Predictions of a model fitted to DFT for materials that may not exist (not simulated directly):

## wurtzite-structured zinc oxide (101̄0) covered by zinc (0001)
ML-r2SCAN+rVV10 with HSE06 band edges results
electron barrier: 0.0 eV

## largely disordered CaOs electrode on a-Al₂O₃, with 7 interfacial O atoms per nm²
ML-r2SCAN results
remark: a learned potential made the glass; this method failed a lab check
effective work function: 3.3 eV

## Cu₂ZnAlSe₄ in I4̄2m
ML-r2SCAN results
estimated band gap: 0.0 eV

## MgHfZrAg in P4mm
ML-r2SCAN results
formation energy: -0.1 eV/atom

## a-Te₆₈Si₁₆S₁₄Zn₂
ML-r2SCAN with HSE06's shift results
remark: a learned potential made the glass; this method failed a lab check
estimated Tauc gap: 0.7 eV

## CuCdPo2 in R3m
ML-r2SCAN+rVV10 results
estimated band gap: 0.0 eV

## a-ZnO-In₂O₃-SiO₂-WO₃ (molar ratio 37.2:16.3:30.2:16.3)
ML-r2SCAN+rVV10 results
remark: a learned potential made the glass
Young's modulus: 78 GPa

## Rb3Zr3P7S25 in P63, neutral Rb vacancy, Rb-rich
ML-r2SCAN+rVV10 results
formation energy: 4.6 eV

## indium phosphide/In₀.₅Al₀.₂₅Ga₀.₂₅As₀.₉₃₇₅Sb₀.₀₆₂₅ heterojunction, (001) orientation, at the in-plane lattice constant of In₀.₆₂₅Al₀.₃₇₅As
ML-HSE06 + spin-orbit coupling results
remark: this method failed a lab check
hole barrier from the first layer into the second: -0.4 eV

## AgIn₂PSe₂ in I4̄m2, point defect Tm_In, at the chemical potential limit most favorable to the defect
ML-r2SCAN+rVV10 with HSE06 band edges results
remark: further charges may be stable
formation energy with Fermi level in mid gap: 1.5 eV

## Al₀.₃₇₅Ga₀.₆₂₅As₀.₈₁₂₅P₀.₁₈₇₅/AlAs₁₋ₓPₓ (x = 0.4375) heterojunction, (110) orientation, at the in-plane lattice constant of GaAs
ML-HSE06 + spin-orbit coupling results
remark: this method failed a lab check
electron barrier from the first layer into the second: -0.4 eV

## palmierite-type barium orthovanadate (0001) covered by β-MoTe₂ (001)
ML-r2SCAN+rVV10 results
remark: this method failed a lab check
work of separation: 0.3 J/m²

## ScCaZn4 in Immm, neutral Zn vacancy, Zn-rich
ML-r2SCAN results
formation energy: 1.3 eV

## PtAgAu4 in Cmcm
ML-r2SCAN results
resistivity at 300 K: 5 μΩ cm

## a-Li₂O-HfO₂-Ta₂O₅ (21.4 mol% HfO₂ and 8 mol% Ta₂O₅, balance Li₂O)
ML-r2SCAN+rVV10 results
remark: a learned potential made the glass
density: 4.6 g/cm³

## rhombohedral calcium cyanamide (112̄0)/stannite silver zinc tin sulfide (001) heterointerface
ML-r2SCAN+rVV10 with HSE06 band edges results
valence offset (film less substrate): -0.3 eV